Estimates for ideal, clean interfaces

With ML-predicted r2SCAN+rVV10, we obtain for Fm-3m InTe(100) on F-43m BAs(100) (remark: this method failed a lab check: work of separation) a work of separation of 0.88 J/m².
With ML-predicted r2SCAN+rVV10, we obtain for cubic ZnS(110)/Rb<sub>2</sub>S(110) a work of separation of 0.73 J/m².
With ML-predicted r2SCAN+rVV10, we obtain for Ru(0001)/YSe(100) a work of separation of 2.24 J/m².
Calculations on Al(100)/Pt<sub>2</sub>Si(112) with ML-predicted r2SCAN+rVV10 yield a work of separation of 2.98 J/m².
Calculations on Pt<sub>2</sub>Si(100)/ThRh<sub>3</sub>(100) with ML-predicted r2SCAN+rVV10 yield a work of separation of 3.95 J/m².
Calculations on P6/mmm SrPd5(10-10) on P6/mmm NdGa2(0001) with ML-predicted r2SCAN+rVV10 yield a work of separation of 3.93 J/m².
With ML-predicted r2SCAN+rVV10, we obtain for cubic GeTe(110)/Ba<sub>2</sub>BiSbO<sub>6</sub>(11-20) a work of separation of 0.62 J/m².
With ML-predicted r2SCAN+rVV10, we obtain for CoSi(111)/HfRu(100) a work of separation of 5 J/m².
With ML-predicted r2SCAN+rVV10, we obtain for Cs(110)/Fe<sub>2</sub>O<sub>3</sub>(01-12) (remark: this method failed a lab check: work of separation) a work of separation of 0.99 J/m².
With ML-predicted r2SCAN+rVV10, we obtain for I222 Ag2BaSnSe4 (001) grown on Pnma TlAgTe (100) a work of separation of 0.42 J/m².
With ML-predicted r2SCAN+rVV10, we obtain for Ru(0001)/CoF<sub>2</sub>(101) (remark: this method failed a lab check: work of separation) a work of separation of 1.27 J/m².
With ML-predicted r2SCAN+rVV10, we obtain for ScGe(010)/LaRh<sub>2</sub>(111) a work of separation of 2.18 J/m².
With ML-predicted r2SCAN+rVV10, we obtain for Zr<sub>9</sub>S<sub>2</sub>(001)/FePt(001) a work of separation of 4.67 J/m².
With ML-predicted r2SCAN+rVV10, we obtain for TaIr<sub>3</sub>(111)/AlN(11-20) (remark: this method failed a lab check: work of separation) a work of separation of 2.92 J/m².
With ML-predicted r2SCAN+rVV10, we obtain for Hf<sub>5</sub>Ge<sub>3</sub>(0001)/CuInO<sub>2</sub>(01-12) (remark: this method failed a lab check: work of separation) a work of separation of 2.75 J/m².
Calculations on Fe(110)/LaSe(100) with ML-predicted r2SCAN+rVV10 yield a work of separation of 1.72 J/m².
Calculations on I41/a CaMoO4(101) on P-3m1 MgBr2(0001) with ML-predicted r2SCAN+rVV10 yield a work of separation of 0.26 J/m².
Calculations on R-3c Ti2O3(01-12) on R-3m Sr3V2O8(01-12) with ML-predicted r2SCAN+rVV10 (remark: this method failed a lab check: work of separation) yield a work of separation of 1.06 J/m².
With ML-predicted r2SCAN+rVV10, we obtain for Yb(100)/hexagonal Co(10-10) a work of separation of 2.8 J/m².
With ML-predicted r2SCAN+rVV10, we obtain for Pd<sub>13</sub>Te<sub>3</sub>(111)/RuO<sub>2</sub>(100) a work of separation of 1.66 J/m².
Calculations on Al(100)/VRh<sub>3</sub>(111) with ML-predicted r2SCAN+rVV10 yield a work of separation of 4.28 J/m².
With ML-predicted r2SCAN+rVV10, we obtain for P63/mmc Co(10-10) on C2/c Ta6S(001) a work of separation of 4.45 J/m².
With ML-predicted r2SCAN+rVV10, we obtain for GeSe(100)/YNiBi(110) a work of separation of 1 J/m².
With ML-predicted r2SCAN+rVV10, we obtain for Ag<sub>3</sub>PS<sub>4</sub>(100)/BaTiF<sub>6</sub>(11-20) a work of separation of 0.21 J/m².
With ML-predicted r2SCAN+rVV10, we obtain for Pm-3m Ni3Ge(100) on P63/mmc Ti(0001) a work of separation of 6.01 J/m².
Calculations on LiTl(110)/Hf(10-10) with ML-predicted r2SCAN+rVV10 yield a work of separation of 2.14 J/m².
With ML-predicted r2SCAN+rVV10, we obtain for Pd(111)/LaRu<sub>2</sub>(111) a work of separation of 3.63 J/m².
With ML-predicted r2SCAN+rVV10, we obtain for Co<sub>2</sub>Al<sub>9</sub>(101)/Ti<sub>2</sub>GaN(0001) a work of separation of 4.31 J/m².
With ML-predicted r2SCAN+rVV10, we obtain for Fddd TiGe2(111) on Pm-3m YPd3(100) a work of separation of 3.14 J/m².
With ML-predicted r2SCAN+rVV10, we obtain for I-42d CuGaSe2(110) on R-3m RbSmSe2(10-11) a work of separation of 0.36 J/m².
With ML-predicted r2SCAN+rVV10, we obtain for TiO<sub>2</sub>(101) [I4<sub>1</sub>/amd]/ScAlN<sub>2</sub>(100) [wurtzite (11-20)] a work of separation of 1.67 J/m².
Calculations on VB<sub>2</sub>(10-12)/cubic GeTe(111) with ML-predicted r2SCAN+rVV10 (remark: this method failed a lab check: work of separation) yield a work of separation of 2.39 J/m².